Estimates, from a fitted model

compound | ML-estimated atomic volume Ω [Å³ per atom]
Au1 Po1 | 27.3
CsUP<sub>0.6</sub>Nb<sub>0.4</sub>O<sub>6</sub> | 18.27
Ti4Th | 20.5
Li1 Na1 Se3 U1 (No. 63) | 24.5
Li2U3As2O15 | 14.70
Si4 Th5 | 24.6
O4 S5 Tb1 U4 | 17.75
I2 Po2 Th1 | 41.3
Mo2 Si2 Th1 | 17.96
Cmcm NpGe | 22.7
Cd1 Ga2 Np1 | 20.8
Th2FeTe10 | 31.5
Am4 Cs3 Mn1 O2 P4 | 25.9
F6 Ni1 Np1 O3 | 14.60
Mo4 Na4 O16 Th1 | 14.72
F2 Pa1 | 15.48
H6 O10 Ta2 Th1 | 10.26
Rb2Th7S15 | 25.3
Br4 H14 N2 Sn1 Th4 | 15.49
K2 Na3 Np1 O6 | 15.15
Ni2 Sb3 U3 | 22.7
F7 H1 K2 U1 | 15.47
Fe1 Pu3 | 22.2
K<sub>0.1</sub>Rb<sub>0.9</sub>UO<sub>3</sub> | 16.24
Cs2ThFe3Se6 | 29.1
P21/c V0.85Pa0.15BrF6 | 16.54
C2/c ThBi2O5 | 15.95
Ag2 Cu2 Np1 Se5 | 22.3
Pd2 Th1 | 20.3
UAg2P2 | 19.14
Th<sub>0.08</sub>U<sub>0.92</sub>AgTeO<sub>7</sub> | 14.70
S1 Sb1 U1 | 23.3